Machine-learning estimates, not calculations

| formula | theory | remark | ideal work of separation [J/m^2] |
|---|---|---|---|
| P63/mmc TaS2(0001) on Pnma PdGe(111) | ML-r²SCAN+rVV10 | - | 1.1 |
| R-3m Cs2O(0001) on P2/c ScTaO4(010) | ML-r²SCAN+rVV10 | - | 0.4 |
| DyH₂ (111)/Cu₂SnTe₃ (101) stack | ML-r²SCAN+rVV10 | - | 1.2 |
| 6H SiC (0001)A/LiO (0001) stack | ML-r²SCAN+rVV10 | - | 5 |
| KI (100)/RbH (100) stack | ML-r²SCAN+rVV10 | - | 0.2 |
| WB₂ (0001)/NbB₂ (101̄1) stack | ML-r²SCAN+rVV10 | - | 5.1 |
| VB₂ (101̄2)/MoGe₂ (001) stack | ML-r²SCAN+rVV10 | - | 3.6 |
| P4/nmm InBi(102) on P63/mmc Hf3Al3C5(0001) | ML-r²SCAN+rVV10 | - | 1.5 |
| P-6m2 ZrTe(10-10) on P-43m Cu3TaS4(110) | ML-r²SCAN+rVV10 | this method failed a lab check: work of separation | 0.5 |
| LaSF (001)/ScAlN₂ (010) [wurtzite (10-10)] stack | ML-r²SCAN+rVV10 | - | 1 |
| LaMg₃ (110)/Nb₄AlC₃ (0001) stack | ML-r²SCAN+rVV10 | - | 2.8 |
| Ru (0001)/V₅Si₃ (110) stack | ML-r²SCAN+rVV10 | - | 5.7 |